Estimates, from a fitted model

Columns: ML-estimated high-frequency dielectric constant; ML-estimated isotropic shear modulus [GPa]; ML-estimated volume per atom [Å³ per atom]; ML-estimated nanoindentation hardness [gigapascals]
CsFeMo2O7.76S0.24 = 3.53 16.7 18.08 3.92
Sr$_{2}$Mg$_{2}$Fe$_{12}$O$_{22}$ = 4.83 57 11.62 7.6
Ca7BiO12 = 3.63 50.1 13.65 5.9
Cu$_{3}$MgNb$_{2}$O$_{9}$ = 4.56 50.0 11.50 8.1
Zn0.88Fe0.12S = 5.6 31.0 19.63 2.42
HfNF = 4.94 92 12.24 12.0
K$_{2}$La$_{2}$Sb$_{2}$Se$_{9}$ = 7.6 14.0 29.3 1.40
Al$_{0.64}$Tl$_{0.13}$Co$_{0.23}$P$_{0.03}$N$_{0.97}$ = 5.4 88 11.61 13.7
Co$_{0.96}$Mn$_{0.04}$TiO$_{3}$ = 5.2 75 10.28 7.0
FeRh$_{2}$S$_{4}$ = 15.8 41.6 17.10 3.44
AlSb$_{0.32}$P$_{0.68}$ = 8.4 42.1 22.9 6.0
Gd$_{2}$PtSO$_{4}$ [No. 57] = 6.0 54 14.40 7.1
S$_{0.9}$Se$_{0.1}$ = 5.1 6.5 25.6 0.63
Fe2Ru3O8 = 9.9 78 10.31 12.0
Hg$_{0.53}$Cu$_{0.47}$Ga$_{2}$Se$_{4}$ = 7.6 22.7 24.2 2.46
K$_{2}$Be$_{2}$Si$_{6}$S$_{15}$ [No. 36] = 4.33 16.4 22.2 3.33